Estimated by a model fitted to DFT

Within surrogate HSE06, a nearest-neighbor pair of substitutional silicon on the aluminum sublattice and boron at an aluminum site in alpha-Al2O3 [R-3c] (remark: shallow levels aren't counted) is found to have a transition level for -1/-3 relative to the VBM of 7.51 eV. Interstitial H next to interstitial Ni in diamond-cubic Ge [Fd-3m] was studied in surrogate HSE06, where its binding energy (positive if they attract) (H_i(-1) + Ni_i(0) → H_i–Ni_i(-1)) equals 0.58 eV. Within ML-hybrid DFT (HSE06), S on Si's site next to vanadium (V, which isn't a vacancy) on Si's site in diamond cubic Si [Fd-3m] is found to have a binding energy (positive if they attract) (Fermi level at the valence band's top) of 0.5 eV. Within estimated r2SCAN, the Pd interstitial with charge 0 in zinc-blende GaAs is found to have a migration barrier of 0.32 eV.